Surrogate-model predictions

We ran surrogate r²SCAN+rVV10 on hexagonal Ru7B3 (10-10) on an orthorhombic V6Si5 (010) substrate and found that its interface separation energy is 5.56 J m⁻².
When orthorhombic Sr2SnS4 (100) on a cuprite Cu2O (110) substrate is calculated with surrogate r²SCAN+rVV10, the interface separation energy is 1.15 J m⁻².
When cubic SrPd2 (100) on a cubic SrTiO3 (100) substrate is calculated with surrogate r²SCAN+rVV10 (remark: this method failed a lab check: work of separation), the interface separation energy is 1.77 J m⁻².
We ran surrogate r²SCAN+rVV10 on Fd-3m MgCu2(110) on P6/mmm LaZn5(10-10) and found that its interface separation energy is 2.95 J m⁻².